{"formula": "monoclinic SrMn4Zn6", "sg": "P2/c, no. 13", "xc": "ML-DFT-r2SCAN", "interband ε2 (1 eV)": 44.5}
{"formula": "rhombohedral Sr2Ga15Al2", "sg": "R-3m, no. 166", "xc": "ML-DFT-r2SCAN", "interband ε2 (1 eV)": 87}
{"formula": "rhombohedral YPt4Ga2Al", "sg": "R-3m, no. 166", "xc": "ML-DFT-r2SCAN", "interband ε2 (1 eV)": 39.9}
{"formula": "Mg24Ti3Ga3Au7", "sg": "P-3m1", "xc": "ML-DFT-r2SCAN", "interband ε2 (1 eV)": 50.5}